Estimates from a network trained on simulations for materials that may not exist (not simulated directly)

MgBeGeSiN4 (#7) by ML-hybrid DFT (HSE06) → estimated band gap E_g 5.43 eV
FrLiPbS2 (#12) by ML-hybrid DFT (HSE06) → estimated band gap E_g 2.52 eV
Nd2V3Cu (#13) by ML-hybrid DFT (HSE06) (remark: 4f levels left out) → estimated band gap E_g 0.00 eV
La6VO12 (R-3) by ML-hybrid DFT (HSE06) → estimated band gap E_g 0.00 eV
Ag16In8Al8Se31S (#1) by ML-HSEsol → estimated band gap E_g 1.59 eV
Cs3RbRu2O8 (#164) by ML-hybrid DFT (HSE06) → estimated band gap E_g 2.65 eV
NaRhS2 (#12) by ML-hybrid DFT (HSE06) → estimated band gap E_g 1.96 eV
MgAg6Sn (#123) by ML-hybrid DFT (HSE06) → estimated band gap E_g 0.00 eV
Li4HgO3 (Amm2) by ML-HSEsol → estimated band gap E_g 2.92 eV
La4VN5 (#79) by ML-hybrid DFT (HSE06) → estimated band gap E_g 0.00 eV
OsSeS (P213) by ML-hybrid DFT (HSE06) → estimated band gap E_g 0.95 eV
MnAgP (#62) by ML-hybrid DFT (HSE06) → estimated band gap E_g 0.53 eV
Ga2SiSe (#33) by ML-hybrid DFT (HSE06) → estimated band gap E_g 1.71 eV
K2LaBiTe4 (#10) by ML-hybrid DFT (HSE06) → estimated band gap E_g 2.09 eV
SmF3 (Pnma) by ML-hybrid DFT (HSE06) (remark: 4f levels left out) → estimated band gap E_g 10.07 eV
Na3Mn2O6 (C2) by ML-hybrid DFT (HSE06) → estimated band gap E_g 2.25 eV
KYSe2 (#15) by ML-HSE06+D3 → estimated band gap E_g 2.88 eV
NiPd8Be7 (#148) by ML-hybrid DFT (HSE06) → estimated band gap E_g 0.00 eV
BeZnSi2As4 (#82) by ML-hybrid DFT (HSE06) → estimated band gap E_g 1.72 eV
Bi7Ta3O18 (C2/m) by ML-DD-r²SCANH with spin-orbit coupling → estimated band gap E_g 3.73 eV
Fr5Cs5H2F8 (#87) by ML-hybrid DFT (HSE06) → estimated band gap E_g 4.10 eV
Cs2SrCeSe4 (#10) by ML-hybrid DFT (HSE06) → estimated band gap E_g 1.69 eV
K2SiO2(OH)2·5H2O (#4) by ML-hybrid DFT (HSE06) → estimated band gap E_g 6.55 eV
CoTcF6 (#166) by ML-hybrid DFT (HSE06) → estimated band gap E_g 3.69 eV